About these data: all values are estimated by a machine-learned model of the named method and are neither calculated nor measured. Some random noise has been added.

Question: For Bi on S's site next to interstitial Zr in 2H-MoS2 (P63/mmc), what is the complex binding energy (positive if bound) for neutral defects in ML-estimated HSE? Answer: 1.01 eV.
In the case of an interstitial C atom neighboring H substituting for O in rutile (TiO$_2$), the binding energy (positive if they attract) (between neutral defects) from ML-estimated HSE is -0.5 eV.
Q: What is the ML-estimated HSE association energy (neutral defects, energy released on pairing) for the Ca–Li complex (Ca_In–Li_i) in CuAu-type InGaAs2 (compositionally ordered alloy)? A: about 1.2 eV.
The binding energy Eb (positive = bound) for neutral pair from neutral constituents obtained with ML-estimated HSE for the Cr_Sn-Mn_Sn associate in α-tin monoxide is about 1.1 eV.
The ML-estimated HSE functional places the binding energy (positive if bound) for neutral pair from neutral constituents for the Sb-Bi pair (Sb_Ti–Bi_O) in rutile titania (No. 136) at 3.10 eV.
Entry for the (Scᵢ–Cl_Se) defect complex in zinc(II) selenide: ML-estimated HSE complex binding energy (neutral defects, positive = bound) = 0.5 eV.
The Eb (positive = bound) for neutral defects for Zn at an interstitial site paired with Sc at an interstitial site in wurtzite GaN (P63mc), according to ML-estimated HSE, is 0.79 eV.
In ML-estimated HSE, the E_bind (energy cost of separating the pair) for neutral defects associated with As on Zr's site next to interstitial Ru in ZrSiO4 (I41/amd) is 3.0 eV.
